Values estimated by a neural network for possibly hypothetical materials.

When Nb6CoSi (Pm-3) is calculated with ML-r²SCAN, the solar energy absorption of an opaque layer is 32.8 %.